# Surrogate-model predictions for real and hypothetical materials

CrSO4 in I41md, tetragonal, at 300 K by ML-r2SCAN+U -> lattice contribution to the thermal diffusivity 3.5 mm²/s
InTa2Se4 in Imm2, orthorhombic by ML-r2SCAN+rVV10 -> formation enthalpy with spin-orbit coupling -0.8 eV atom⁻¹
TiMn2O4 in P42/mbc, tetragonal, at 300 K by ML-r²SCAN -> lattice thermal conductivity κ_L 7 W/mK
C6H9O9P3 in P-1 by ML-r2SCAN with spin–orbit coupling -> conduction-band spin-splitting coefficient α 0.000 eV Å